Approximate values from a learned model for real and hypothetical materials (not first-principles results)

ML-DFT (r2SCAN) run on Mn3ReRhSc2Sn in R-3m, (01-15) surface finished: work function = 3.84 eV